Values estimated by a neural network for real and hypothetical materials (not first-principles results)

| Compound | Symmetry | Method | Remark | Predicted band gap [eV] |
|---|---|---|---|---|
| Na5Sc3Bi2O10 | P-1 | ML-hybrid DFT (HSE06) | - | 3.49 |
| CaZn2Te3 | Pmn21 | ML-G0W0 with spin-orbit coupling | - | 2.67 |
| tribarium diphosphide | R-3c | ML-hybrid DFT (HSE06) | - | 1.30 |
| Ba2Pt5Si | I4mm | ML-hybrid DFT (HSE06) | - | 0.00 |
| Be2AlSbTe2 | Imm2 | ML-hybrid DFT (HSE06) | - | 1.99 |
| Ag3Y2TiS6 | C2/m | ML-hybrid DFT (HSE06) | - | 1.74 |
| SrNbWO6 | P4/mmm | ML-hybrid DFT (HSE06) | - | 0.04 |
| MgNiPtO4 | Imma | ML-hybrid DFT (HSE06) | - | 2.62 |
| Na2SrTcH11 | P-3m1 | ML-hybrid DFT (HSE06) | - | 3.75 |
| Li2Y2GaSiAu2 | Pnma | ML-hybrid DFT (HSE06) | - | 0.00 |
| Nd3Tl5O12 | Ia-3d | ML-GW (G0W0@r2SCAN) | 4f levels left out | 2.09 |
| TaBi4HPb6S14 | P-421m | ML-hybrid DFT (HSE06) | - | 1.36 |